Machine-learning estimates for materials that may not exist (not calculations).

Sc2Pd4Al3 [Cmce]
functional: ML-r²SCAN
Drude plasma energy ħΩ_p: 3.23 eV